compound	symmetry	case	functional	remark	result
monolayer PtS2 on NiAl(110)	-	-	ML-r2SCAN+rVV10	-	ideal work of separation (unrelaxed) 1.35 J/m2
Ca4Sb6O19	I23	-	ML-r2SCAN meta-GGA	-	formation energy -2.11 eV per atom
LuKO2	#166	-	ML-r2SCAN meta-GGA	-	ε_elec from r2SCAN 3.42
ordered CaSe0.2S0.8	#12	O_S	ML-r2SCAN with HSE06 band edges	further charges may be stable	(+/0) donor level above the valence band 0.01 eV
MgS/Zn0.1875Hg0.8125S on GaAs(110)	-	-	ML-HSE06+SOC	this method failed a lab check	conduction band offset of Zn0.1875Hg0.8125S with respect to MgS -1.58 eV
non-crystalline W–Al–Hf–O (12.6 at.% W, 9.8 at.% Al, 8.3 at.% Hf and 69.2 at.% O)	-	-	ML-r2SCAN+rVV10	a learned potential made the glass	E-modulus 69 GPa
BaO(110)/Cr(110) interface	-	-	ML-r2SCAN+rVV10	this method failed a lab check	work of separation W_sep 1.68 J/m2
Mo with Ni in solid solution (600 K)	-	-	ML-r2SCAN meta-GGA	-	ΔG_seg at grain boundaries -1.22 eV